ScAsIr possesses an ML-estimated longitudinal acoustic velocity of 4.99 km/s.
> what's the room-temperature ML-estimated longitudinal sound velocity of CdNd2Pd2 (P4/mbm, tetragonal)?
3556 m/s